A fitted model's guesses for materials that may not exist (not simulated directly):

Compound, Symmetry, Functional, Result
Zn2Pt17Mg30, "P-4m2, No. 115", ML-r²SCAN, plasma energy ħω_p 3.97 eV
Pt5GeAl2, Cmmm, "ML-r2SCAN, from the Fermi surface", mean intraband plasma frequency 3.41 eV
Ni4ZnSi3, R3, ML-r²SCAN, plasma energy ħω_p 3.24 eV
TaHf2P, "P4/mmm, No. 123", ML-r²SCAN, plasma energy ħω_p 4.50 eV